Surrogate-model predictions

According to ML-predicted r2SCAN+rVV10, P-3m1 SrMg2N2(0001) on Fm-3m KCl(100) has a work of separation per unit area of 0.27 J m-2.

According to ML-predicted r2SCAN+rVV10, Fm-3m Co (111)/P6/mmm TaB2 (10-11) has a work of separation per unit area of 4.26 J m-2.

According to ML-predicted r2SCAN+rVV10, P6/mmm TiB2(0001) on Pnma Ru4Si3(001) has a work of separation per unit area of 5.46 J m-2.

At the ML-predicted r2SCAN+rVV10 level, P4132 Ta3Al2C (110)/P-3m1 CaZn2As2 (0001) (remark: this method failed a lab check: work of separation) shows a work of separation per unit area of 2.27 J m-2.

According to ML-predicted r2SCAN+rVV10, Pm-3m LaB6 (111)/Pnnm OsP2 (001) (remark: this method failed a lab check: work of separation) has a work of separation per unit area of 2.43 J m-2.

According to ML-predicted r2SCAN+rVV10, P-3m1 ZrSe2(0001) on F-43m BN(110) has a work of separation per unit area of 0.29 J m-2.

At the ML-predicted r2SCAN+rVV10 level, the Sr-terminated SrZrO3 (010)–Os (0001) interface (remark: this method failed a lab check: a work of adhesion's change between two substrates) shows an interface separation energy of 0.99 J m-2.

According to ML-predicted r2SCAN+rVV10, P21/c MoO2(100) on Ibam SiSe2(100) (remark: this method failed a lab check: work of separation) has a work of separation per unit area of 0.36 J m-2.

At the ML-predicted r2SCAN+rVV10 level, Fm-3m Ir (110)/Pnma SrH2 (001) (remark: this method failed a lab check: work of separation) shows a work of separation per unit area of 2.55 J m-2.

At the ML-predicted r2SCAN+rVV10 level, Pnma SrRuO3 (010)/Fm-3m Rh2P (100) shows a work of separation per unit area of 3.45 J m-2.

According to ML-predicted r2SCAN+rVV10, Fd-3m LuIr2 (110)/Im-3m Ta (110) has a work of separation per unit area of 5.28 J m-2.

At the ML-predicted r2SCAN+rVV10 level, I4/mmm In (110)/R-3m BaSiF6 (11-20) (remark: this method failed a lab check: work of separation) shows a work of separation per unit area of 0.25 J m-2.

According to ML-predicted r2SCAN+rVV10, C2/m CoGe (110)/P63/mmc AuSn (10-11) has a work of separation per unit area of 2.25 J m-2.

According to ML-predicted r2SCAN+rVV10, Fm-3m Au (111)/R-3 BiI3 (0001) (remark: this method failed a lab check: work of separation) has a work of separation per unit area of 0.44 J m-2.

According to ML-predicted r2SCAN+rVV10, P213 CoSi (100)/P-3m1 Hf2N2S (0001) (remark: this method failed a lab check: work of separation) has a work of separation per unit area of 1.97 J m-2.

At the ML-predicted r2SCAN+rVV10 level, P42/mnm MoO2 (001)/I4/mmm Pt2Si (101) shows a work of separation per unit area of 1.59 J m-2.

According to ML-predicted r2SCAN+rVV10, Fm-3m Co (110)/P-3m1 Ac2O3 (01-11) (remark: this method failed a lab check: work of separation) has a work of separation per unit area of 1.43 J m-2.

According to ML-predicted r2SCAN+rVV10, C2/m NbTe2 (20-1)/Fd-3m LaRu2 (100) has a work of separation per unit area of 1.67 J m-2.

According to ML-predicted r2SCAN+rVV10, Fm-3m BaTe (100)/F-43m BN (110) has a work of separation per unit area of 0.46 J m-2.

According to ML-predicted r2SCAN+rVV10, Fm-3m SrO (100)/Fm-3m Cs2PbCl6 (110) has a work of separation per unit area of 0.56 J m-2.

According to ML-predicted r2SCAN+rVV10, Fm-3m AcH2(111) on I-42m Zr3GeO8(001) (remark: this method failed a lab check: work of separation) has a work of separation per unit area of 1.93 J m-2.

According to ML-predicted r2SCAN+rVV10, P63/mmc Pt2Si3 (10-10)/Pmn21 AgCu2PS4 (010) (remark: this method failed a lab check: work of separation) has a work of separation per unit area of 0.76 J m-2.

At the ML-predicted r2SCAN+rVV10 level, Pm-3m TiRe (100)/Fm-3m TbTe (100) shows a work of separation per unit area of 2.71 J m-2.

At the ML-predicted r2SCAN+rVV10 level, P6/mmm ThIr5 (10-10)/P6/mmm LaCu2 (10-11) shows a work of separation per unit area of 3.84 J m-2.

According to ML-predicted r2SCAN+rVV10, P63/mmc Cr2AlC(10-10) on R-3m Y2C(10-14) has a work of separation per unit area of 1.95 J m-2.

According to ML-predicted r2SCAN+rVV10, Cmm2 V2MoO8 (010)/Fm-3m PbS (110) has a work of separation per unit area of 0.85 J m-2.

At the ML-predicted r2SCAN+rVV10 level, Im-3m Mo (110)/Fm-3m ThO2 (110) (remark: this method failed a lab check: work of separation) shows a work of separation per unit area of 1.3 J m-2.

According to ML-predicted r2SCAN+rVV10, Pm-3m NbIr3 (110)/P3121 Se (10-10) (remark: this method failed a lab check: work of separation) has a work of separation per unit area of 3.39 J m-2.

According to ML-predicted r2SCAN+rVV10, I4/mmm La2BiO2 (103)/F-43m AgI (110) (remark: this method failed a lab check: work of separation) has a work of separation per unit area of 0.63 J m-2.

According to ML-predicted r2SCAN+rVV10, Fm-3m TbTe (100)/P6/mmm AlB2 (0001) has a work of separation per unit area of 1.72 J m-2.

According to ML-predicted r2SCAN+rVV10, I4/mcm CoSn2 (100)/P6/mmm MgB2 (10-10) has a work of separation per unit area of 1.94 J m-2.

According to ML-predicted r2SCAN+rVV10, I-42d ZnSnAs2 (110)/Pm-3m SrZrO3 (110) has a work of separation per unit area of 1.18 J m-2.